Surrogate-model predictions

1. rubidium hexachlorostannate (111) [Fm-3m] with an iridium (111) [Fm-3m] overlayer: estimated r2SCAN+rVV10 (remark: this method failed a lab check: work of separation) interface separation energy 0.47 J/m^2